Machine-learning estimates, not calculations

Crystal  Symmetry  Case  Functional  Result
SiC  F-43m  As hopping via vacancies, 3C, on C's site, paired with a vacancy of C, charge -2  surrogate r2SCAN  rate-limiting migration barrier 4.06 eV
polar orthorhombic HfO2  -  mobile interstitial Fe carrying total charge 0  ML-estimated HSE06  energy barrier for diffusion (excluding formation) 1.6 eV